Surrogate-model predictions for real and hypothetical materials (not calculations)

## CaDyNi2Sn2 (space group R3)
ML-r2SCAN results
cohesion energy: 4.23 eV per atom

## HfNbMo14 (space group Cmmm)
ML-r2SCAN results
cohesion energy: 5.77 eV per atom

## AuLaBaSe$_{3}$ (space group Cmcm)
ML-r2SCAN results
cohesion energy: 4.67 eV per atom

## Ru$_{2}$Cu$_{7}$Ga$_{3}$Zr$_{2}$Ba$_{4}$ (space group Cm)
ML-r2SCAN results
cohesion energy: 3.96 eV per atom

## ZnY$_{2}$Ca (space group P4/mmm)
ML-r2SCAN results
cohesion energy: 3.08 eV per atom

## IrBa$_{6}$N (space group C2/m)
ML-r2SCAN+rVV10 results
cohesion energy: 3.51 eV per atom

## RbMg4SbPN (space group R3m)
ML-r2SCAN+rVV10 results
cohesion energy: 3.07 eV per atom

## K5AgBi2 (space group P3m1)
ML-r2SCAN+rVV10 results
cohesion energy: 2.01 eV per atom

## Pd$_{6}$Fe$_{10}$Ga$_{3}$AlBa$_{2}$ (space group P$\bar{4}$m2)
ML-r2SCAN results
cohesion energy: 4.16 eV per atom

## Ta$_{7}$U$_{2}$C$_{5}$N$_{4}$ (space group Immm)
ML-r2SCAN results
cohesion energy: 7.76 eV per atom

## Ca2LaAg2 (space group P4/mbm)
ML-r2SCAN results
cohesion energy: 2.98 eV per atom

## Cu$_{4}$RhSc (space group F$\bar{4}$3m)
ML-r2SCAN results
cohesion energy: 4.44 eV per atom

## Ac$_{2}$Te$_{2}$O (space group Immm)
ML-r2SCAN+rVV10 results
cohesion energy: 5.67 eV per atom

## Cd2InAsTe2 (space group P63mc)
ML-r2SCAN+rVV10 results
cohesion energy: 2.62 eV per atom

## NbGeMn$_{3}$P$_{5}$ (space group P2$_{1}$/m)
ML-r2SCAN+rVV10 results
cohesion energy: 4.45 eV per atom

## GaCd$_{2}$AgTe$_{2}$S$_{2}$ (space group Cm)
ML-r2SCAN+rVV10 results
cohesion energy: 2.98 eV per atom

## AgZr4 (space group C2/m)
ML-r2SCAN results
cohesion energy: 5.10 eV per atom

## ZnSn$_{2}$Rh$_{3}$ (space group P$\bar{6}$2m)
ML-r2SCAN results
cohesion energy: 4.46 eV per atom

## KCrMgCuSe$_{4}$ (space group P6$_{3}$/mmc)
ML-r2SCAN+rVV10 results
cohesion energy: 3.61 eV per atom

## WCu$_{3}$Te$_{4}$ (space group P3m1)
ML-r2SCAN+rVV10 results
cohesion energy: 3.87 eV per atom

## In$_{2}$Mg$_{2}$Ca$_{3}$ (space group Immm)
ML-r2SCAN results
cohesion energy: 2.41 eV per atom

## Cs2RbPb2Cl7 (space group I4/mmm)
ML-r2SCAN+rVV10 results
cohesion energy: 3.32 eV per atom

## ordered LaI$_{1.5}$Cl$_{1.5}$ (space group P$\bar{6}$)
ML-r2SCAN results
cohesion energy: 4.24 eV per atom

## α-zirconium nitride bromide
ML-r2SCAN+rVV10 results
cohesion energy: 6.01 eV per atom

## Pd$_{2}$BiNi$_{2}$Sr$_{3}$N$_{4}$ (space group P4$_{2}$/mnm)
ML-r2SCAN results
cohesion energy: 4.18 eV per atom

## Fe$_{5}$Mo$_{3}$ (space group Cmmm)
ML-r2SCAN results
cohesion energy: 4.89 eV per atom

## Al$_{2}$CoTi$_{3}$C (space group P1)
ML-r2SCAN results
cohesion energy: 5.40 eV per atom

## Ti4ReC4O (space group C2/m)
ML-r2SCAN results
cohesion energy: 7.16 eV per atom

## CuThPSe (space group P3m1)
ML-r2SCAN+rVV10 results
cohesion energy: 5.43 eV per atom

## Fe$_{2}$Mn$_{2}$O$_{7}$ (space group Fd$\bar{3}$m)
ML-r2SCAN results
cohesion energy: 5.01 eV per atom

## Ag$_{3}$In$_{8}$Sr$_{2}$Ba$_{8}$O$_{2}$ (space group P4/mmm)
ML-r2SCAN results
cohesion energy: 3.21 eV per atom

## BeCr4Co2SeS9 (space group R-3m)
ML-r2SCAN results
cohesion energy: 4.17 eV per atom